1. Ra4FeBi3O10 in R-3c: ML-r²SCAN electron polaron binding 167 meV
2. intermetallic TaCoNiGa in I-4m2, no. 119: ML-r²SCAN unscreened plasma energy of free electrons 2.1 eV
3. C14H18Cl2N2Hg in P-1, no. 2: ML-r2SCAN + SOC r2SCAN gap with the coupling 3.3 eV
4. Co2MgAsP in I4mm, no. 107: ML-r²SCAN spin polarisation of current 29 %